Compound  Symmetry  System  Method  Remark  mid-gap defect formation energy in the most favourable chemical-potential limit [eV]
BeSi2CN2  Cmc21  Al on Be's site  an ML model of the study of a defect (r2SCAN, against HSE06's band edges)  further charges may be stable  0.40